Estimates, from a fitted model

Table. ML-estimated high-frequency dielectric constant.
cubic Pb1.83Mg0.52Nb1.48O6.39 (Fd-3m, cubic) | 5.6
RhP12Os4 | 15.5
Cd0.6Zn0.4As2 | 11.2
Ca3Fe2P4O15 | 2.81
Li2Cd(SiSe3)2 | 5.5
Mg10Ge3As6Se2S26 | 5.2
GeP2S6 | 5.2
Sc0.46Y0.54SbS4 | 7.5
rhombohedral Ge2Sb2Te4S (R-3m, rhombohedral) | 35.2
K3NaCl4 | 2.27
Ce3O12Tb4 | 4.56
Pb0.62Sn0.38Te | 38.5
ScInSe3 | 7.3
MnSn2S4 | 9.1
Gd0.67VBi0.33O4 | 4.63
Cd0.89Zn0.11As2 | 11.1
orthorhombic LuScS3 (Pnma, orthorhombic) | 6.8
In0.87Al0.13N | 6.3
K3TiO4 | 2.67
Er2CuO4 | 5.7
GeC | 7.3
ErCl4 | 3.01
Ca2Ti4Zn3SO16 | 3.81
La3Al2I9Br6 | 3.93
hexagonal In0.02Al0.23B0.5625Ga0.1875N (P63mc, hexagonal) | 4.36
Al0.64La0.0104In0.1196Ga0.23N | 4.60
Sc2Zn3S6 | 6.4
AlS2Tl | 6.0
K2Rb2B10O17 | 2.34
ZnSb2 | 15.9
RbAgI2 | 3.65
Na0.95Li0.05H | 2.78